ML-r²SCAN gives Ge and Sn on each other's sites in GeSnS4 (I-4, tetragonal) (charge: 0) an energy to exchange two nearby atoms of 0.20 eV. ML-HSE06+SOC predicts that Al0.0625Ga0.9375As0.3125P0.6875/MgSe on GaAs(001) (remark: this method failed a lab check) has an electron barrier from the first layer into the second of 0.18 eV. ML-HSE06 predicts that amorphous Si0.46Al0.4Mg0.08Ti0.06O1.72 (remark: a learned potential made the glass) has an estimated gap with tail states of 4.62 eV. ML-r²SCAN+rVV10 predicts that AlSnSe2 (I4/mcm) has an estimated band gap of 0.00 eV. ML-r²SCAN predicts that the (100) surface of RbGd2AgO4 (Cmcm) (from the bulk band edges) has an ionization potential of 3.68 eV. ML-r²SCAN predicts that the V3Bi2Na3O12(110) surface (C2/c, monoclinic) has a surface energy of 0.49 J/m2. ML-r²SCAN gives BTlP2 (R-3m, rhombohedral) (at 300 kelvin) an isotopically pure lattice thermal conductivity of 3.5 W/(m K). ML-r²SCAN+rVV10 predicts that monolayer PtTe2 on Sb(01-12) has a unrelaxed work of separation of 0.41 J/m². ML-r²SCAN gives the NbLa3O7(010) surface (C2221, orthorhombic) (from the bulk band edges) an ionization potential of 5.09 eV. ML-r²SCAN predicts that a neutral Co vacancy in Co2Cu (I4/mmm) (Co-rich) has a formation energy of 1.50 eV. ML-RPBE predicts that the AlCuSi4Ni2(110) surface (I4/mmm, tetragonal) has an adsorption energy of H by RPBE of -0.19 eV. ML-r²SCAN+rVV10 predicts that amorphous Si47Li32Al15Sr6 oxide (remark: a learned potential made the glass) has a density of 2.57 g/cm³.